Estimates for ideal, clean interfaces

{"formula": "MnPd(110) with a TaN(10-11) [P-6m2] overlayer", "xc": "surrogate r2SCAN+rVV10", "work of separation per unit area [J/m²]": 3.7}